Estimates from a network trained on simulations for real and hypothetical materials (not simulated directly):

ML-r²SCAN run on Ra₂CdB₆O₁₂ in R-3 finished: E_f = -2.7 eV per atom
ML-r²SCAN run on SrMg₂As₂ in P-3m1 (remark: without LO-TO splitting) finished: highest phonon wavenumber at q = 0 (without LO–TO splitting) = 272 cm^-1
ML-r²SCAN+rVV10 run on amorphous 66SnO₂·27.7WO₃·6.4Li₂O (remark: a learned potential made the glass) finished: Young's modulus E = 91 GPa
ML-r²SCAN with HSE06 band edges run on AlMoS₃ in R-3, Al on the Mo site (Al_{Mo}), in the growth that favours it most (remark: further charges may be stable) finished: formation energy with the Fermi level at midgap = 1.0 eV
ML-r²SCAN on a learned potential's paths run on Ag₃AsSe₄ in I-42m, vacancy-mediated Ag self-diffusion, path: the easiest finished: diffusion energy barrier = 0.3 eV
ML-r²SCAN+rVV10 with HSE06 band edges run on GeTeSe in P1, Te vacancy (V_{Te}), in the growth that favours it most (remark: further charges may be stable) finished: formation energy with the Fermi level at midgap = 1.1 eV
ML-r²SCAN run on Ba₂TbTm₃Mn₄O₁₄ in Pccm, (102) surface plane finished: specific surface energy = 1.3 J m⁻²
an ML model of a dielectric-dependent hybrid with spin–orbit coupling run on junction between BiAlO₃ and silver antimonate, strained to SrTiO₃ (001) (remark: this method failed a lab check) finished: ΔE_v (first layer relative to the second layer) = -0.1 eV
ML-r²SCAN run on LaZrNi2 in P4/mmm finished: E_f = -0.3 eV per atom
ML-r²SCAN run on Mg₃RhPt₂ in P4/mmm finished: modulus of rigidity = 65 GPa
ML-HSE run on C7H12N2O6 in Pm finished: estimated band gap = 5.6 eV
ML-HSE run on Sr₂PdGe in Amm2 finished: estimated band gap = 0.0 eV
ML-HSE run on RuPS in P2₁/c, interstitial H (Hᵢ) (remark: further charges may be stable) finished: transition level ε(1-/0) measured from the VBM = 1.1 eV
ML-r²SCAN on a learned potential's paths run on Mo₃Ga in Pm-3n, migration of the Mo interstitial, path: the easiest finished: diffusion energy barrier = 0.4 eV
ML-r²SCAN on a learned potential's paths run on Rh₂Ni₃ in P-3m1, migration of the Ni interstitial, path: the easiest finished: diffusion energy barrier = 0.4 eV
ML-r²SCAN+rVV10 run on platinum(111) coating on molybdenum disilicide (101) (remark: this method failed a lab check) finished: ideal work of separation (W_sep) = 4.5 J m⁻²
ML-r²SCAN run on TiTaCr₄ in Cmmm, (131) surface plane finished: work function Φ = 4.6 eV
ML-r²SCAN+rVV10 with HSE06 band edges run on Immm Rb2PtS2(001) on F-43m BN(110) finished: ΔE_v (film relative to the substrate) = 3.8 eV
ML-r²SCAN run on copper/beryllium telluride (110) contact finished: specific interface energy γ_i = 1.2 J m⁻²
ML-r²SCAN run on Tb₃GaO₆ in Cmc2₁, at 300 K finished: isotopically pure lattice thermal conductivity = 6 W/m-K
ML-HSE run on ZnSbVO₆ in P-31c finished: electronic contribution to the dielectric constant = 5.2
ML-r²SCAN+rVV10 run on monolayer tin selenide/copper(111) finished: unrelaxed work of separation W_sep = 1.1 J m⁻²
ML-r²SCAN run on Sr₂CoPt₃Ge₄ in Pm finished: modulus of rigidity = 38 GPa
ML-r²SCAN run on K2B12H12 in Fm-3, (210) surface, from the bulk band edges finished: E_vac − E_VBM = 7.5 eV